Estimated by a model fitted to DFT

TaC(100) deposited on Te$_2$SO$_7$(010) by ML-estimated r²SCAN+rVV10 (remark: this method failed a lab check: work of separation) => work of separation 0.7 J/m²
ZrW$_2$(111) deposited on Si(100) by ML-estimated r²SCAN+rVV10 (remark: this method failed a lab check: work of separation) => work of separation 4 J/m²